Moreover, the uranium nickel oxide UNiO4 has an ML-estimated ΔH_f of -2.72 eV/atom.
The reference value for the ML-estimated average atomic volume of AmN3O9 is 14.6 Å³.
Worth remembering: the neptunium antimonide Np2Sb has an ML-estimated formation enthalpy of -0.56 eV/atom.